Surrogate-model predictions for known or invented materials (not calculations):

According to ML-r2SCAN, Ir2ZrIn (space group I4/mmm, No. 139) has a plasma frequency of 5.15 eV.
At the ML-r2SCAN+rVV10 with HSE06 band edges level, 1L-SnS2/WSi2 (110) (remark: this method failed a lab check) shows a Φ_Bn of 0.37 eV.
At the ML-r2SCAN level, the (001) facet of Sr2TlO3F (space group P4/nmm, No. 129) (from the bulk band edges) shows an ionization energy of 4.21 eV.
According to ML-r2SCAN, CrCuGe (space group I4/mmm, No. 139) has a predicted VBM–CBM gap of 0.00 eV.